Estimated by a model fitted to DFT

When interstitial Ge diffusion in zinc-blende ZnS (doubly positive) is calculated with ML-estimated hybrid DFT (HSE06), the migration barrier is 1.05 eV. When vacancy-assisted diffusion of substitutional Na on Si sites in 3C-silicon carbide (singly positive) is calculated with surrogate DFT (r2SCAN), the migration barrier is 5.46 eV. When Br migration by the vacancy mechanism in ZnSe in F-43m (zinc-blende, on Se's site, paired with a vacancy of Se, charge +1) is calculated with ML-DFT (r2SCAN), the migration barrier is 2.28 eV. We ran surrogate DFT (r2SCAN) on interstitial Bi diffusion in polar orthorhombic hafnium oxide (triply positive) and found that its migration barrier is 1.97 eV.